| formula | symmetry | method | 589 nm birefringence |
|---|---|---|---|
| Fr2As3P9H4Ru4 | I4/mmm | ML-r²SCAN+rVV10 shifted to the HSE06 gap | 0.228 |
| IrBiBr₆ | C2 | ML-r²SCAN shifted to the HSE06 gap+SOC | 0.162 |
| In₂Sr₂O₂Te₃ | C2/m | ML-r²SCAN shifted to the HSE06 gap+SOC | 0.92 |
| Na2YReN4 | I212121 | ML-r²SCAN shifted to the HSE06 gap | 0.208 |
| W₂GdRbO₈ | C2/c | ML-r²SCAN shifted to the HSE06 gap | 0.062 |
| HgTl₄I₆ | P4/mnc | ML-r²SCAN+rVV10 shifted to the HSE06 gap | 0.193 |
| CaTe₂O₅ | Pbcn | ML-r²SCAN shifted to the HSE06 gap | 0.083 |
| PtGeSe4 | P2/m | ML-r²SCAN+rVV10 shifted to the HSE06 gap | 0.94 |
| TcAg₅O₆ | C2/m | ML-r²SCAN shifted to the HSE06 gap | 0.44 |
| MnZrMg₂O₆ | C2/m | ML-r²SCAN+U shifted to the HSE06 gap | 0.060 |
| Ba2Sr4ZnF14 | P-62m | ML-r²SCAN shifted to the HSE06 gap | 0.0042 |
| C₂₄H₁₆Cl₄Cd₂FeN₈ | P1̄ | ML-r²SCAN+rVV10 shifted to the HSE06 gap | 0.39 |
| CaNa₂SeBr₂ | Cmc2₁ | ML-r²SCAN+rVV10 shifted to the HSE06 gap | 0.031 |
| KN₃O₄ | Pca2₁ | ML-r²SCAN shifted to the HSE06 gap | 0.202 |
| K2CuPu3O12 | C2/m | ML-r²SCAN shifted to the HSE06 gap | 0.62 |
| K4CuAs3H6Se8 | C2/c | ML-r²SCAN shifted to the HSE06 gap | 0.43 |
| CsMgNO₃Cl₂ | P6₃/mmc | ML-r²SCAN shifted to the HSE06 gap | 0.070 |
| PrP₅O₁₄ | P2₁/c | ML-r²SCAN shifted to the HSE06 gap | 0.0215 |
| PrAlB₂O₆ | R3̄ | ML-r²SCAN shifted to the HSE06 gap | 0.060 |
| Ti₄Mg₁₁O₁₆ | C2 | ML-r²SCAN+U shifted to the HSE06 gap | 0.52 |
| HfKS₂F | P2₁/m | ML-r²SCAN+rVV10 shifted to the HSE06 gap | 0.57 |
| Mn₁₅Sb₂PdO₂₂ | P3̄ | ML-r²SCAN+U+rVV10 shifted to the HSE06 gap | 0.044 |
| TcIF₃ | C2/m | ML-r²SCAN+rVV10 shifted to the HSE06 gap | 1.01 |
| HfK₄Te₄ | P4₂/nmc | ML-r²SCAN+rVV10 shifted to the HSE06 gap | 0.0121 |